According to ML-r2SCAN+rVV10, amorphous Si₀.₇₉Na₀.₁₇La₀.₀₄O₁.₇₂₅ (remark: a learned potential made the glass) has an elastic modulus of 60 GPa.

At the ML-r²SCAN level, amorphous Fe₀.₅₂Nb₀.₁₁B₀.₃₇ (remark: a learned potential made the glass; the modulus is about 15% above a fully relaxed glass's) shows an elastic modulus of 215 GPa.

At the ML-r2SCAN+rVV10 level, amorphous Zr₀.₈₃Ta₀.₁₇O₂.₀₈₅ (remark: a learned potential made the glass) shows an elastic modulus of 133 GPa.

At the ML-r2SCAN+rVV10 level, amorphous Y65Al20La15 oxide (remark: a learned potential made the glass) shows an elastic modulus of 107 GPa.

At the ML-r2SCAN+rVV10 level, amorphous Si₀.₃₃Zn₀.₂₈Ge₀.₂₁Ga₀.₁₈O₁.₆₃ (remark: a learned potential made the glass) shows an elastic modulus of 72 GPa.

According to ML-r²SCAN, amorphous Ni₀.₆₉Ta₀.₂₆P₀.₀₅ (remark: a learned potential made the glass; the modulus is about 15% above a fully relaxed glass's) has an elastic modulus of 148 GPa.

According to ML-r2SCAN+rVV10, amorphous Zr₀.₂₃Ge₀.₂₅Se₀.₂₉S₀.₂₃ (remark: a learned potential made the glass) has an elastic modulus of 44.8 GPa.

At the ML-r2SCAN+rVV10 level, amorphous SiZrOxNy (Si:Zr = 74:26, O:N = 64:36) (remark: a learned potential made the glass) shows an elastic modulus of 124 GPa.